{"compound": "rhombohedral PaPrC2", "space_group": "R-3m, rhombohedral", "system": "(10-17) slab", "method": "ML-DFT-r2SCAN", "surface energy [J/m²]": 1.18}
{"compound": "hexagonal LaSiO3F", "space_group": "P-62m, hexagonal", "system": "(10-12) slab", "method": "ML-DFT-r2SCAN", "surface energy [J/m²]": 0.98}
{"compound": "orthorhombic Re2ScB4", "space_group": "Immm, orthorhombic", "system": "(100) slab", "method": "ML-DFT-r2SCAN", "surface energy [J/m²]": 2.97}
{"compound": "tetragonal W4NiFeGa10", "space_group": "P4/nmm, tetragonal", "system": "(001) slab", "method": "ML-DFT-r2SCAN", "surface energy [J/m²]": 1.21}